Within ML-HSE06 + spin-orbit coupling, the In0.375Al0.4375Ga0.1875As0.3125Sb0.6875–Si0.09375Ge0.78125Sn0.125 heterointerface on a (001) InP substrate (remark: this method failed a lab check) is found to have a VBM of In0.375Al0.4375Ga0.1875As0.3125Sb0.6875 relative to Si0.09375Ge0.78125Sn0.125 of -0.1 eV.
Within ML-HSE06 + spin-orbit coupling, the ZnCdSe (Zn content 50%)–InAlAs (In content 31.25%) heterointerface on a (001) InP substrate (remark: this method failed a lab check) is found to have a VBM of Zn0.5Cd0.5Se relative to In0.3125Al0.6875As of -0.6 eV.
the GaAsSb (Sb content 25%)–AlAs heterointerface on a (001) GaSb substrate was studied in ML-HSE06 + spin-orbit coupling (remark: this method failed a lab check), where its VBM of GaAs0.75Sb0.25 relative to AlAs equals 0.7 eV.
the In0.375Ga0.625As0.875P0.125–In0.375Ga0.625As0.5625P0.4375 heterointerface on a (001) GaAs substrate was studied in ML-HSE06 + spin-orbit coupling (remark: this method failed a lab check), where its VBM of In0.375Ga0.625As0.875P0.125 relative to In0.375Ga0.625As0.5625P0.4375 equals 0.2 eV.
Within ML-HSE06 + spin-orbit coupling, the HgMgS (Hg content 68.75%)–AlGaSb (Al content 56.25%) heterointerface on a (110) InAs0.3125P0.6875 substrate (remark: this method failed a lab check) is found to have a VBM of Hg0.6875Mg0.3125S relative to Al0.5625Ga0.4375Sb of -1.5 eV.
the In0.25Ga0.75As0.625P0.375–AlAsP (P content 12.5%) heterointerface on a (001) GaAs substrate was studied in ML-HSE06 + spin-orbit coupling (remark: this method failed a lab check), where its VBM of In0.25Ga0.75As0.625P0.375 relative to AlAs0.875P0.125 equals 0.5 eV.
Within ML-HSE06 + spin-orbit coupling, In0.4375Al0.5625Sb/In0.5625Al0.125Ga0.3125As0.5Sb0.5 on InAs0.625P0.375(001) (remark: this method failed a lab check) is found to have a VBM of In0.4375Al0.5625Sb relative to In0.5625Al0.125Ga0.3125As0.5Sb0.5 of 0.2 eV.
the InAlN (In content 25%)–AlGaN (Al content 12.5%) heterointerface on a (0001) GaN substrate was studied in ML-HSE06 + spin-orbit coupling (remark: this method failed a lab check), where its VBM of In0.25Al0.75N relative to Al0.125Ga0.875N equals -0.1 eV.
the In0.125Ga0.875As0.1875Sb0.8125–AlSb heterointerface on a (001) InAs substrate was studied in ML-HSE06 + spin-orbit coupling (remark: this method failed a lab check), where its VBM of In0.125Ga0.875As0.1875Sb0.8125 relative to AlSb equals 0.4 eV.
Within ML-HSE06 + spin-orbit coupling, the SiGe (Ge content 96.875%)–SiGe (Ge content 50%) heterointerface on a (001) Si substrate (remark: this method failed a lab check) is found to have a VBM of Si0.03125Ge0.96875 relative to Si0.5Ge0.5 of 0.5 eV.
the SiGe (Ge content 37.5%)–Si0.21875Ge0.6875Sn0.09375 heterointerface on a (110) GaAs substrate was studied in ML-HSE06 + spin-orbit coupling (remark: this method failed a lab check), where its VBM of Si0.625Ge0.375 relative to Si0.21875Ge0.6875Sn0.09375 equals -0.4 eV.
Within ML-HSE06 + spin-orbit coupling, the In0.1875Al0.75Ga0.0625P–In0.1875Al0.5Ga0.3125As0.375P0.625 heterointerface on a (001) GaAs substrate (remark: this method failed a lab check) is found to have a VBM of In0.1875Al0.75Ga0.0625P relative to In0.1875Al0.5Ga0.3125As0.375P0.625 of -0.3 eV.
Within ML-HSE06 + spin-orbit coupling, the GaAs–Al0.4375Ga0.5625As0.6875P0.3125 heterointerface on a (110) GaAs substrate (remark: this method failed a lab check) is found to have a VBM of GaAs relative to Al0.4375Ga0.5625As0.6875P0.3125 of 0.4 eV.
the InGaAs (In content 25%)–In0.5Al0.1875Ga0.3125As heterointerface on a (001) InP substrate was studied in ML-HSE06 + spin-orbit coupling (remark: this method failed a lab check), where its VBM of In0.25Ga0.75As relative to In0.5Al0.1875Ga0.3125As equals 0.2 eV.
Within ML-HSE06 + spin-orbit coupling, the CdMgS (Cd content 18.75%)–InAs heterointerface on a (001) GaAs substrate (remark: this method failed a lab check) is found to have a VBM of Cd0.1875Mg0.8125S relative to InAs of -2.4 eV.
the GaAs–In0.5625Ga0.4375As0.9375P0.0625 heterointerface on a (001) GaAs substrate was studied in ML-HSE06 + spin-orbit coupling (remark: this method failed a lab check), where its VBM of GaAs relative to In0.5625Ga0.4375As0.9375P0.0625 equals -0.2 eV.
the AlGaSb (Al content 87.5%)–Al0.375Ga0.625As0.0625Sb0.9375 heterointerface on a (110) GaSb substrate was studied in ML-HSE06 + spin-orbit coupling (remark: this method failed a lab check), where its VBM of Al0.875Ga0.125Sb relative to Al0.375Ga0.625As0.0625Sb0.9375 equals -0.2 eV.
Cd0.3125Mg0.6875Te/Hg0.0625Mg0.9375Te on CdTe(001) was studied in ML-HSE06 + spin-orbit coupling (remark: this method failed a lab check), where its VBM of Cd0.3125Mg0.6875Te relative to Hg0.0625Mg0.9375Te equals 0.1 eV.
Within ML-HSE06 + spin-orbit coupling, the Al0.25Ga0.75As0.4375Sb0.5625–HgMgSe (Hg content 37.5%) heterointerface on a (110) MgS0.8125Se0.1875 substrate (remark: this method failed a lab check) is found to have a VBM of Al0.25Ga0.75As0.4375Sb0.5625 relative to Hg0.375Mg0.625Se of 1.4 eV.
Within ML-HSE06 + spin-orbit coupling, InP/Al0.375Ga0.625Sb on GaSb(001) (remark: this method failed a lab check) is found to have a VBM of InP relative to Al0.375Ga0.625Sb of -0.7 eV.
InP0.6875Sb0.3125/AlSb on InAs(001) was studied in ML-HSE06 + spin-orbit coupling (remark: this method failed a lab check), where its VBM of InP0.6875Sb0.3125 relative to AlSb equals -0.1 eV.
Within ML-HSE06 + spin-orbit coupling, the InAsP (P content 50%)–In0.5625Al0.4375As0.625P0.375 heterointerface on a (001) In0.4375Al0.5625As substrate (remark: this method failed a lab check) is found to have a VBM of InAs0.5P0.5 relative to In0.5625Al0.4375As0.625P0.375 of 0.3 eV.
the GaAsSb (Sb content 50%)–HgZnSe (Hg content 31.25%) heterointerface on a (110) In0.1875Ga0.8125As substrate was studied in ML-HSE06 + spin-orbit coupling (remark: this method failed a lab check), where its VBM of GaAs0.5Sb0.5 relative to Hg0.3125Zn0.6875Se equals 1.1 eV.
Within ML-HSE06 + spin-orbit coupling, the InGaAs (In content 81.25%)–In0.4375Ga0.5625As0.375Sb0.625 heterointerface on a (001) GaSb substrate (remark: this method failed a lab check) is found to have a VBM of In0.8125Ga0.1875As relative to In0.4375Ga0.5625As0.375Sb0.625 of -0.4 eV.
In0.1875Al0.8125As/AlAs0.4375P0.4375Sb0.125 on InP(110) was studied in ML-HSE06 + spin-orbit coupling (remark: this method failed a lab check), where its VBM of In0.1875Al0.8125As relative to AlAs0.4375P0.4375Sb0.125 equals -0.1 eV.
the GaAsP (P content 56.25%)–InAlAs (In content 6.25%) heterointerface on a (001) In0.125Al0.875As substrate was studied in ML-HSE06 + spin-orbit coupling (remark: this method failed a lab check), where its VBM of GaAs0.4375P0.5625 relative to In0.0625Al0.9375As equals 0.4 eV.
Within ML-HSE06 + spin-orbit coupling, GaAs0.5Sb0.5/In0.1875Al0.8125As0.125Sb0.875 on InAs(001) (remark: this method failed a lab check) is found to have a VBM of GaAs0.5Sb0.5 relative to In0.1875Al0.8125As0.125Sb0.875 of 0.2 eV.
Within ML-HSE06 + spin-orbit coupling, the AlAsP (P content 75%)–Al0.1875Ga0.8125As0.75Sb0.25 heterointerface on a (001) GaAs substrate (remark: this method failed a lab check) is found to have a VBM of AlAs0.25P0.75 relative to Al0.1875Ga0.8125As0.75Sb0.25 of -1.1 eV.
InAs0.0625P0.9375/Al0.8125Ga0.1875As0.4375Sb0.5625 on GaSb(110) was studied in ML-HSE06 + spin-orbit coupling (remark: this method failed a lab check), where its VBM of InAs0.0625P0.9375 relative to Al0.8125Ga0.1875As0.4375Sb0.5625 equals -0.4 eV.
Within ML-HSE06 + spin-orbit coupling, the GeSn (Sn content 12.5%)–GaAsP (P content 18.75%) heterointerface on a (001) Si0.21875Ge0.78125 substrate (remark: this method failed a lab check) is found to have a VBM of Ge0.875Sn0.125 relative to GaAs0.8125P0.1875 of 0.9 eV.
Within ML-HSE06 + spin-orbit coupling, the InAsP (P content 81.25%)–In0.875Ga0.125As0.3125P0.6875 heterointerface on a (110) In0.75Ga0.25P substrate (remark: this method failed a lab check) is found to have a VBM of InAs0.1875P0.8125 relative to In0.875Ga0.125As0.3125P0.6875 of 0.0 eV.
Within ML-HSE06 + spin-orbit coupling, the GaAsP (P content 62.5%)–InGaP (In content 43.75%) heterointerface on a (001) GaAs substrate (remark: this method failed a lab check) is found to have a VBM of GaAs0.375P0.625 relative to In0.4375Ga0.5625P of 0.3 eV.